Estimates, from a fitted model

Columns: ML-estimated rigidity [gigapascals]; ML-estimated fusion temperature [K]; ML-estimated bulk modulus [GPa]; ML-estimated Debye temperature [K]
CsZnCl3, 6.9, 635, 14, 152
Rb5TbBr8, 6.6, 982, 13, 132
Eu₃Ge (space group Pm3̄m, No. 221), 16, 1208, 25, 165
Ge0.94Si0.06, 51, 1000, 76, 371
NiH2, 60, 902, 140, 589
SnCr₂O₄, 59, 1777, 130, 409
Cu₀.₀₆Pd₀.₉₄O, 40, 1513, 180, 320
AsCuS₂, 30, 767, 51, 303
Zn₂Si₂As₃P, 48, 1392, 80, 368
Cu₅La, 31, 1224, 90, 270
SnVH₂, 37, 918, 68, 314
Bi₀.₄₉Sb₁.₅₁Te₃, 19, 860, 39, 166
TiGeO₄, 100, 1575, 220, 675
Sr3Sn2P4, 29, 1396, 48, 285
YbCuAs, 42, 1496, 79, 257
Ti₃Si₀.₄Ge₀.₆C₂ (space group P6₃/mmc, No. 194), 130, 2459, 170, 730
SnMn₂C, 56, 1416, 120, 350
Eu₂O₂CN₂, 38, 1695, 100, 312
Cd₂Ge (space group Fm3̄m, No. 225), 25, 719, 59, 230
C4H13GaO0.04N1.96, 5.9, 355, 10, 295
TbSc3TeF10, 36, 1484, 80, 355
Ni₄MgZr, 71, 1549, 160, 410
PrNi5P (space group P63/mmc), 60, 1499, 150, 367
Ta₅Ge₃ (space group I4/mcm, No. 140), 100, 2454, 210, 348
Dy₂Cu₂CoAl₂, 44, 1229, 90, 311
Mn₂Si₂Ge (space group Cmmm, No. 65), 90, 1285, 130, 555
SrKH₃, 17, 1029, 23, 331
Ga₄Sc, 37, 940, 77, 302
Y2Co3Cu3, 40, 1211, 110, 301
TiGe, 77, 1821, 130, 473
Ti3Si0.55Ge0.45C2, 130, 2449, 170, 735
Zn₂Si₀.₀₂₃₇Ge₀.₇₆₆₃Sn₀.₂Sb₀.₀₁, 34, 781, 70, 292